tetragonal Cs3NbTe4 in I41/a, #88 by ML-r2SCAN+rVV10 => me* 1.45 m_e
triclinic FrTlSb3P10 in P-1, #2, at 300 K by ML-r2SCAN+rVV10 => kL (no isotope scattering) 1.01 W/(m·K)